VGaCr4S8 (No. 216) was studied in ML-DFT (r2SCAN), where its crystal density equals 3.90 g/cm^3.
CaSr2NbO6 (No. 14) was studied in ML-DFT (r2SCAN), where its crystal density equals 4.68 g/cm^3.
Within ML-r²SCAN+rVV10, Ca4In2Bi5 (No. 139) is found to have a crystal density of 7.06 g/cm^3.
Within ML-r²SCAN+rVV10, strontium zinc oxide (No. 62) is found to have a crystal density of 5.64 g/cm^3.
NbIrGa (No. 216) was studied in ML-DFT (r2SCAN), where its crystal density equals 11.4 g/cm^3.
Within ML-DFT (r2SCAN), La4BiAs2 (Cmcm) is found to have a crystal density of 6.50 g/cm^3.
Cu3Ga (No. 38) was studied in ML-DFT (r2SCAN), where its crystal density equals 8.90 g/cm^3.
Within ML-r²SCANh, Yb3Si5GeN10 (No. 9) is found to have a crystal density of 6.43 g/cm^3.
Ti3GaP (No. 63) was studied in ML-DFT (PBEsol), where its crystal density equals 5.27 g/cm^3.
Sr3Cd3Sb4IBr3 (No. 4) was studied in ML-r²SCAN+rVV10, where its crystal density equals 5.32 g/cm^3.
Within ML-DFT (r2SCAN), La4Mo3 (No. 139) is found to have a crystal density of 7.07 g/cm^3.
Hf3NiRhAuZn3 (No. 174) was studied in ML-DFT (r2SCAN), where its crystal density equals 12.2 g/cm^3.
La3In2NiB3O13 (No. 143) was studied in ML-DFT (r2SCAN), where its crystal density equals 6.05 g/cm^3.
Within ML-DFT (r2SCAN), Cu2NaSiS4 (No. 121) is found to have a crystal density of 3.29 g/cm^3.
Ti2VPtC (No. 123) was studied in ML-DFT (r2SCAN), where its crystal density equals 8.67 g/cm^3.
Ti3Cu4Ir2 (No. 193) was studied in ML-DFT (r2SCAN), where its crystal density equals 10.6 g/cm^3.